Machine-learning estimates, not calculations

{"compound": "Pt3Si (11-1)/NbB2 (11-20) interface", "method": "estimated r²SCAN+rVV10", "ideal work of separation (W_sep) [J/m²]": 3.96}
{"compound": "P2/c InTaO4(010) on I41/amd NbBO4(110)", "method": "estimated r²SCAN+rVV10", "ideal work of separation (W_sep) [J/m²]": 0.45}